Q: What does ML-r²SCAN with HSE06 band edges give for Te substituting for Sb (TeSb) in aluminium antimonide (P3) (in the growth that favours it most) (remark: further charges may be stable)?
A: The formation energy with Fermi level in mid gap is 0.54 eV.

Q: What does ML-r²SCAN with HSE06's shift give for amorphous In47Si39W14 oxide (remark: a learned potential made the glass; this method failed a lab check)?
A: The estimated Tauc gap is 4.08 eV.

Q: What does ML-DFT (r2SCAN) give for MnRu2Rh3 (P4/mmm)?
A: The plasma frequency is 5.23 eV.

Task: estimate the ML-DFT (r2SCAN) result for SrZn(BO3)F (P-6).
Answer: static dielectric constant 9.5